Estimates, from a fitted model

Columns: ML-estimated band gap E_g [eV]; ML-estimated formation energy [eV/atom]; ML-estimated thermal expansion coefficient [10⁻⁶ K⁻¹]; ML-estimated highest optical mode frequency [cm⁻¹]
BaCs₃InO₁₄P₄ 5.00, -2.6, 17.2, 1200
Cr₅K₄O₂₂P₂ 2.10, -2.0, 28.6, 1100
V₁.₆Ti₀.₄O₃ (R3̄c) 0.15, -2.7, 12.0, 660
Ag₂Ca₃S₈Sn₂ 2.27, -1.2, 13.7, 330
BiCsTe₂ 0.54, -0.63, 22.5, 120
Ba₃Ag₂Sn₁.₈₈Ge₀.₁₂S₈ 2.30, -1.3, 13.6, 360
CdCs0.4NdRb0.6Te3 1.78, -1.2, 22.0, 170
CuGaS₁.₄₃Se₀.₅₇ 2.22, -0.69, 9.0, 360
Ba₁.₁Ca₀.₀₀₁Cl₀.₈₉₉I 5.72, -2.6, 30.3, 160
Ga₁.₄In₀.₆Se₃ 2.23, -0.76, 9.8, 290
In₂Sn₀.₉₇Ba₀.₀₃GeTe₆ (Fdd2) 0.64, -0.30, 14.0, 230
Au₄GaSe₈ 0.97, -0.15, 12.8, 260
Ba2YNbSe6 1.06, -1.8, 13.8, 270
Cl₁₂IReS₂Tl 1.86, -0.55, 27.4, 540
Ag₄PbSe₃ 0.61, -0.21, 22.3, 180
Ca1.92Eu0.08CdAs2 1.35, -1.0, 15.3, 230
GaNO₄Pb (Pnma) 3.12, -1.1, 16.8, 1200
CrIPbS₂ 1.02, -0.71, 13.8, 360
Cl₆O₁₈TiTl₂ 4.35, -0.39, 34.3, 1100
Sb₀.₁₂Bi₁₁.₈₈GeTe₂₀ (I23) 0.27, -0.19, 16.2, 150
Rb2Si3HgSe8 2.41, -0.8, 20.0, 510
La₂Mn₂O₇ 1.72, -2.9, 9.9, 690
Ba₂DyO₆Ta 4.41, -3.5, 7.0, 820
PrFeP₀.₅Sb₀.₅O (P4/nmm) 0.28, -1.9, 13.1, 510
BaS₂Zn₂ 2.41, -1.4, 16.0, 330
CdGe₂MgSb₄ 0.59, -0.10, 6.2, 280
GdLi₃S₃ 3.47, -1.8, 17.8, 400
Se₉Te₂Zr 1.06, -0.38, 16.4, 270
PO2 (Pmn21) 6.74, -2.2, 21.2, 1400
BaGe₂Na₂Te₆ 1.11, -0.73, 20.2, 270
Ti₀.₂₅Zr₀.₂₅Hf₀.₂₅Sn₀.₂₅O₁.₉S₀.₁ 2.92, -3.1, 5.5, 780
Sc₂Se₃ 1.52, -1.9, 12.2, 280